formula & space group & functional & predicted E$_g$ [eV] \\
\hline
monoclinic ScIn$_2$SbAs$_2$Pd$_9$ & C2/m & ML-DFT-r2SCAN & 0.00 \\
TiZn15Ga3FeRh2 & Pmn21 & ML-DFT-r2SCAN & 0.00 \\